Surrogate-model predictions

Formula; Theory; Remark; Ideal work of separation [J/m^2]
LaCd(100)/Si3Ge(110) [diamond structure (100)] interface; estimated r²SCAN+rVV10; this method failed a lab check: work of separation; 3.17
PbF2(111)/YVO4(100) interface; estimated r²SCAN+rVV10; -; 0.9
Fm-3m Rb2O(110) on Fm-3m KBr(100); estimated r²SCAN+rVV10; -; 0.37
TbMg(110)/PtIn2(111) interface; estimated r²SCAN+rVV10; -; 1.97
interface between NiAl(110) and orthorhombic perovskite-structured LaInO3(100); estimated r²SCAN+rVV10; this method failed a lab check: a work of adhesion's change between two substrates; 1.67
ZrH2(101)/CaI2(0001) interface; estimated r²SCAN+rVV10; this method failed a lab check: work of separation; 0.22
Fe3C(110)/ZrW2(111) interface; estimated r²SCAN+rVV10; -; 5.52
interface between TiN(001) and YB-terminated aluminium diboride-structured YB2(11−21); estimated r²SCAN+rVV10; this method has passed no lab check, and failed one on pairs that react; 1.67
Sc3InN(110)/hexagonal BN(0001) interface; estimated r²SCAN+rVV10; this method failed a lab check: work of separation; 0.55
Fd-3m YIr2(111) on I4/mmm TaNi2(112); estimated r²SCAN+rVV10; -; 4.94
P63/mmc Tc(0001) on Pbcn Mo2C(010); estimated r²SCAN+rVV10; -; 5.15
YAlO3(100)/SrSb2O6(10-11) interface; estimated r²SCAN+rVV10; -; 1.55
SrO(100)/AlInN2(010) [wurtzite (10-10)] interface; estimated r²SCAN+rVV10; -; 1.05
GaSb(110)/CsH(110) interface; estimated r²SCAN+rVV10; -; 1.06
MoO3(100)/Cs2S3(010) interface; estimated r²SCAN+rVV10; -; 0.57
V2B3(111)/SrSi6N8(010) interface; estimated r²SCAN+rVV10; this method failed a lab check: work of separation; 1.81